Estimated by a model fitted to DFT

Task: estimate the estimated r2SCAN+rVV10 result for the Al(100)/Ho$_2$O$_2$Se(01$\bar{1}$1) interface (remark: this method failed a lab check: work of separation).
Answer: work of separation 1.06 J/m²

Task: estimate the estimated r2SCAN+rVV10 result for the TaB$_2$(0001)/Cu$_2$CdSiTe$_4$(103) interface (remark: this method failed a lab check: work of separation).
Answer: work of separation 2.76 J/m²

Q: What does estimated r2SCAN+rVV10 give for the CaZrO$_3$(001)–La(111) interface (remark: this method failed a lab check: a work of adhesion's change between two substrates)?
A: The work of separation is 1.39 J/m².

Q: What does estimated r2SCAN+rVV10 give for Fd-3m LaRu2(110) on F-43m GaSb(110) (remark: this method failed a lab check: work of separation)?
A: The work of separation is 2.32 J/m².

Task: estimate the estimated r2SCAN+rVV10 result for P4/mmm CuAu(101) on Ibam SiSe2(110) (remark: this method failed a lab check: work of separation).
Answer: work of separation 0.42 J/m²

Q: What does estimated r2SCAN+rVV10 give for the Hf$_2$Te(001)/ZrB$_2$(10$\bar{1}$1) interface?
A: The work of separation is 1.82 J/m².

Task: estimate the estimated r2SCAN+rVV10 result for the PtSn(10$\bar{1}$0)/MgO$_2$H$_2$(0001) interface (remark: this method failed a lab check: work of separation).
Answer: work of separation 0.35 J/m²

Q: What does estimated r2SCAN+rVV10 give for the CdCl$_2$(0001)/TiS$_3$(101) interface?
A: The work of separation is 0.16 J/m².

Task: estimate the estimated r2SCAN+rVV10 result for the Cs(100)/YAg(111) interface.
Answer: work of separation 0.82 J/m²

Task: estimate the estimated r2SCAN+rVV10 result for the Tb(0001)/SrS(100) interface (remark: this method failed a lab check: work of separation).
Answer: work of separation 0.8 J/m²

Task: estimate the estimated r2SCAN+rVV10 result for the BaZnF$_4$(010)/RbH(110) interface.
Answer: work of separation 0.78 J/m²

Q: What does estimated r2SCAN+rVV10 give for the BeTe(111)B/CaMg$_2$Sb$_2$(0001) interface?
A: The work of separation is 0.9 J/m².